# ML estimates for materials that may not exist (not simulated directly)

amorphous Ti0.9Ta0.1O2.05 on monolayer MoSe2
functional: ML-r2SCAN with hybrid band edges
remark: a learned potential made the glass; this method failed a lab check
E<sub>c</sub>(Ti<sub>0.9</sub>Ta<sub>0.1</sub>O<sub>2.05</sub>) - E<sub>c</sub>(MoSe<sub>2</sub>): 0.04 eV

a-WO<sub>3</sub>–Bi<sub>2</sub>O<sub>3</sub>–GeO<sub>2</sub> (49.4 mol% WO<sub>3</sub>, 23.5 mol% Bi<sub>2</sub>O<sub>3</sub>, 27.2 mol% GeO<sub>2</sub>)
functional: ML-r2SCAN+rVV10
remark: a learned potential made the glass
formation energy E<sub>f</sub>: -1.89 eV per atom

KGaO<sub>2</sub> (potassium gallium oxide) (C2/c, monoclinic)
functional: ML-DFT (r2SCAN)
electronic dielectric constant: 2.85

Ba2ZnSc(BO3)3 (P-1), interstitial Cu
functional: an ML model of the study of a defect (r2SCAN, against HSE06's band edges)
remark: further charges may be stable
defect formation energy at mid-gap under the most favorable growth conditions: 2.29 eV